Wherever a method is named below, the value is a machine-learned estimate of what it would give, not a calculation or measurement. Some random noise has been added.

The ML-r2SCAN functional places the interface segregation energy (lowest-energy interface site minus semiconductor bulk site) for an extra Sc atom between lattice sites at the plane of contact between Ir2Si and Ge(110) (remark: an idealized interface) at -2.8 eV.
In the ML-r2SCAN description of substitutional Zn at the plane of contact between Mo and Ge(111) (remark: an idealized interface), the best-site segregation energy (interface minus semiconductor interior) is about -0.75 eV.
In the case of interstitial Au at the Ge(110) face beneath a layer of VGe2 (CrSi2 type) (remark: an idealized interface), the segregation energy (energy change on moving the dopant from inside the semiconductor to its most stable interface site) from ML-r2SCAN is -2.55 eV.
We report the ML-r2SCAN interface segregation energy (lowest-energy interface site minus semiconductor bulk site) for S on a host lattice site in the interfacial region of Zn/Si(111) (remark: an idealized interface) as -2.30 eV.
If ML-r2SCAN is used for one B atom in an interstitial position at the interface between amorphous Ti0.8B0.2O1.63N0.18 and SiGe(001) (remark: an idealized interface; a learned potential made the glass), the resulting dopant segregation energy (positive if the dopant prefers the semiconductor interior to every interface site) is -1.8 eV.
Modelling the Er5Si3/SiGe(001) interface with interstitial S (remark: an idealized interface) with ML-r2SCAN, one finds that the dopant segregation energy (best interface site relative to the semiconductor interior, negative if the interface is preferred) is about -6.0 eV.
Our ML-r2SCAN estimate of the segregation energy (final minus initial energy as the dopant leaves the semiconductor interior for the best interface site) for an interstitial Co atom at the interface of NiGe (MnP type) on Si(111) (remark: an idealized interface) is -2.1 eV.
[ML-r2SCAN] The segregation energy (energy change on moving the dopant from inside the semiconductor to its most stable interface site) for a single Mg atom replacing Si located at the Si(111)/W boundary (remark: an idealized interface) is about -2.8 eV.
For the amorphous SiO1.22N0.52/Si(001) heterointerface hosting Be on a host lattice site (remark: an idealized interface; a learned potential made the glass), the segregation energy per atom (most stable interface position minus a position inside the semiconductor) expected from ML-r2SCAN is about -1.6 eV.
